Rough figures, taken from calculations and perturbed at random

approximate HSE06 hybrid DFT predicts that the Mg$_{B}$–O$_{N}$ center in h-BN (P6$_3$/mmc) has a transition level below conduction band (0/-1) of 0.5 eV. approximate HSE06 hybrid DFT gives the Hf$_{Al}$–Si$_{Al}$ center in alpha-Al$_2$O$_3$ (R-3c) (remark: Hf_Al–Si_Al(-4) can rearrange into a lower defect; some electrons of Hf_Al–Si_Al(-4) may be the host's own) a transition level below conduction band (-2/-4) of 0.49 eV. approximate HSE06 hybrid DFT gives the N$_{O}$–N$_{O}$ center in zircon-type HfSiO$_4$ a transition level below conduction band (0/-2) of 3.23 eV. approximate HSE06 hybrid DFT gives the C$_{O}$–Y$_{Hf}$ center in HfO$_2$ (Pca2$_1$) a transition level below conduction band (-2/-3) of 2.67 eV.